Values estimated by a neural network for possibly hypothetical materials:

Task: estimate the ML-r2SCAN+rVV10 with HSE06 band edges result for a film of Cd(0001) on Mg-ended KMgF3(001).
Answer: electron barrier 4.3 eV

Q: What does ML-r2SCAN+rVV10 with HSE06 band edges give for a film of W(110) on BaSO4(001)?
A: The electron barrier is 3.6 eV.

Task: estimate the ML-r2SCAN+rVV10 with HSE06 band edges result for NiAl(110) on Sn-ended SrSnO3(010) (orthorhombic perovskite structure).
Answer: electron barrier 0.6 eV

Task: estimate the ML-r2SCAN+rVV10 with HSE06 band edges result for a film of Bi(0001) on LaScO3(001).
Answer: electron barrier 3.1 eV